La4SbTe2Se (No. 10) by ML-r2SCAN+rVV10 → ωp 3.32 eV